Estimates, from a fitted model

For each compound: ML-estimated band gap [eV]; ML-estimated energy of formation [eV/atom]
LiCdN is 1.0 -0.21
Ti0.97Bi0.03O2 is 3.2 -3.22
SrCa3O4 is 6.2 -3.23
AgCd0.4Hg1.6AlTe4 is 0.9 -0.32
Ni0.75O16Rb1.56Ti7.25 (#87) is 2.5 -3.07
RbSiB3O7 is 7.3 -2.80
ScMnAgS3 (Cmcm) is 1.9 -1.27
Cr2NaKO7 is 2.3 -1.90